At the ML-r²SCAN level, Na2BaGeTe4 in I-42m, tetragonal shows a mean lattice thermal conductivity with one isotope of each element at 300 K by the Boltzmann equation in r2SCAN of 0.60 W/(m K).
According to ML-r²SCAN, ZnF2 in R3m, rhombohedral (T = 300 K) has an isotopically pure lattice thermal conductivity of 6.6 W/(m K).
According to ML-r²SCAN, LiSr2ReN4 in P21/m, monoclinic (T = 300 K) has an isotopically pure lattice thermal conductivity of 3.8 W/(m K).
At the ML-r2SCAN+rVV10 level, MgCd3Se8 in R-3 (temperature: 300) shows a mean lattice thermal conductivity with one isotope of each element at 300 K by the Boltzmann equation in r2SCAN of 1.55 W/(m K).
At the ML-r2SCAN+rVV10 level, LiNiAlI6 in R3 (temperature: 300) shows a mean lattice thermal conductivity with one isotope of each element at 300 K by the Boltzmann equation in r2SCAN of 0.89 W/(m K).
According to ML-r²SCAN, Mg4Zn3Sn2Ge2P10 in I-4, tetragonal has a mean lattice thermal conductivity with one isotope of each element at 300 K by the Boltzmann equation in r2SCAN of 18.1 W/(m K).
At the ML-r2SCAN+rVV10 level, K3BeZr6Cl15 in C2/c, monoclinic shows a mean lattice thermal conductivity with one isotope of each element at 300 K by the Boltzmann equation in r2SCAN of 0.89 W/(m K).
At the ML-r2SCAN+U level, ZnCo4O8 in C2/m, monoclinic (T = 300 K) shows an isotopically pure lattice thermal conductivity of 22.8 W/(m K).